Machine-learning estimates, not calculations

cubic TiW(110) [bcc (110)]/B2 LiTl(100) stack
functional: ML-r2SCAN+rVV10
work of separation: 2.24 J/m²

full-Heusler Co2MnGe(110)/face-centered cubic Al(100) stack
functional: ML-r2SCAN+rVV10
work of separation: 3.38 J/m²

P63/mcm Sc5Si3(0001) on P-3m1 CaZn2P2(0001)
functional: ML-r2SCAN+rVV10
remark: this method failed a lab check: work of separation
work of separation: 1.98 J/m²

hexagonal Co(10-10)/hexagonal BaAg5(0001) stack
functional: ML-r2SCAN+rVV10
work of separation: 2.34 J/m²

cubic RbAu(100)/cubic BaZrO3(100) stack
functional: ML-r2SCAN+rVV10
work of separation: 0.91 J/m²

La(111) in contact with RhSi(110)
functional: ML-r2SCAN+rVV10
remark: this method has passed no lab check, and failed one on pairs that react
work of separation: 3.09 J/m²

Be(0001) on NbC(001) (rock salt structure)
functional: ML-r2SCAN+rVV10
remark: this method has passed no lab check, and failed one on pairs that react
work of separation: 2.14 J/m²

cubic LaH2(111)/hexagonal C(0001) stack
functional: ML-r2SCAN+rVV10
work of separation: 0.61 J/m²

Fd-3m MgAl2O4(100) on Fm-3m NaCl(110)
functional: ML-r2SCAN+rVV10
work of separation: 0.88 J/m²

Cmcm YGe(010) on P-3m1 Ta2C(01-11)
functional: ML-r2SCAN+rVV10
work of separation: 3.11 J/m²

Pt(001) in contact with Ca-terminated CaZrO3(010)
functional: ML-r2SCAN+rVV10
remark: this method failed a lab check: a work of adhesion's change between two substrates
work of separation: 1.62 J/m²

Tl(0001) in contact with KTaO3(110)
functional: ML-r2SCAN+rVV10
remark: this method failed a lab check: a work of adhesion's change between two substrates
work of separation: 0.56 J/m²

P4/mmm NbRu(101) on Pm-3m Ba3SnO(111)
functional: ML-r2SCAN+rVV10
work of separation: 2.15 J/m²

rhombohedral Al2O3(0001)/orthorhombic BaBr2(001) stack
functional: ML-r2SCAN+rVV10
work of separation: 1.02 J/m²

orthorhombic YGe(001)/hexagonal Ru(10-10) stack
functional: ML-r2SCAN+rVV10
work of separation: 3.38 J/m²

orthorhombic CuTe(001)/cubic LaCd(100) stack
functional: ML-r2SCAN+rVV10
work of separation: 1.82 J/m²

face-centered cubic Ac(100)/tetragonal SrHBr(001) stack
functional: ML-r2SCAN+rVV10
remark: this method failed a lab check: work of separation
work of separation: 0.35 J/m²

tetragonal Ta2Ni(211)/cubic Li2Se(110) stack
functional: ML-r2SCAN+rVV10
remark: this method failed a lab check: work of separation
work of separation: 1.37 J/m²

hexagonal Re(10-10)/tetragonal Ni2B(110) stack
functional: ML-r2SCAN+rVV10
work of separation: 4.88 J/m²

tetragonal Cr5B3(112)/CrB-type NiB(111) stack
functional: ML-r2SCAN+rVV10
work of separation: 4.73 J/m²

Pm-3m ScAl3(100) on Pnma NdScO3(101)
functional: ML-r2SCAN+rVV10
remark: this method failed a lab check: work of separation
work of separation: 1.83 J/m²

Cu(001) on Ta2O5(111) (B-type pentoxide structure)
functional: ML-r2SCAN+rVV10
remark: this method failed a lab check: a work of adhesion's change between two substrates
work of separation: 1.04 J/m²

trigonal AgScSe2(0001)/hexagonal InGaO3(0001) stack
functional: ML-r2SCAN+rVV10
work of separation: 0.72 J/m²

Fddd Ag2SO4(001) on P63/mmc MgMoN2(0001)
functional: ML-r2SCAN+rVV10
work of separation: 1.89 J/m²

Tl(0001) in contact with MgWO4(−111)
functional: ML-r2SCAN+rVV10
remark: this method failed a lab check: a work of adhesion's change between two substrates
work of separation: 0.4 J/m²

orthorhombic Sr2Ge(010)/orthorhombic RuGa2(001) stack
functional: ML-r2SCAN+rVV10
work of separation: 1.98 J/m²

body-centered cubic W(110)/cubic FeCo(110) stack
functional: ML-r2SCAN+rVV10
work of separation: 5.42 J/m²

P63/mmc Lu(0001) on Pm-3m LaZn(110)
functional: ML-r2SCAN+rVV10
work of separation: 2.25 J/m²

Cmce Ga(001) on Fm-3m NiSi2(111)
functional: ML-r2SCAN+rVV10
work of separation: 1.53 J/m²

tetragonal Hf2Si(001)/cubic CoSi2(111) stack
functional: ML-r2SCAN+rVV10
work of separation: 4.15 J/m²

cubic Nb3Pt(111)/hexagonal Pm(0001) stack
functional: ML-r2SCAN+rVV10
work of separation: 3.4 J/m²

R-3m B(01-12) on R-3m BaGeF6(10-10)
functional: ML-r2SCAN+rVV10
work of separation: 0.75 J/m²